Values estimated by a neural network for known or invented materials (not first-principles results).

Ge4O10Zr (Pmn2_1) by ML-r²SCAN+U+rVV10 → bulk modulus K 245 GPa
CuLaSTe (P2_1/c), (11-1) surface plane, from the bulk band edges by ML-hybrid DFT (HSE06) → IP 4.89 eV
K2LiLuSb2 (Ibam) by ML-r²SCAN+rVV10 → bulk modulus K 22.3 GPa
amorphous Si96La4 oxide by ML-DFT (r2SCAN) (remark: a learned potential made the glass) → estimated band gap Eg including band-tail states 5.04 eV
Be2OTi4 (Fd-3m) by ML-DFT (r2SCAN) → modulus of rigidity 88 GPa
Ba6Bi2ON (Cm), (010) surface by ML-DFT (r2SCAN) → surface energy γ 0.41 J m⁻²
ordered SrTe0.5S0.5 (R-3m), (11-26) surface plane by ML-r²SCAN+rVV10 → surface energy γ 0.66 J m⁻²
CeFrHgO3 (Imm2) by ML-DFT (r2SCAN) → ΔEf -2.17 eV/atom
HO6Sn3 (Pnma) by ML-DFT (r2SCAN) → ΔEf -1.57 eV/atom
Ti2NiSi2 (P4/mbm) by ML-DFT (r2SCAN) → unscreened plasma frequency 2.19 eV
BaPbO2 (Pnma), Ba vacancy, in the growth that favours it most by ML-r²SCAN with HSE06 band edges (remark: further charges may be stable) → formation energy (EF = Eg/2) 1.29 eV
Ba3Ga3Ge2O14Sb (P321), neutral O vacancy (V_{O}), O-rich by ML-DFT (r2SCAN) → formation enthalpy 3.64 eV